# Output of a DFT surrogate for real and hypothetical materials

[ML-r2SCAN+rVV10] amorphous Ag33Hf36Te31 (remark: a learned potential made the glass): density = 10.12 g/cm³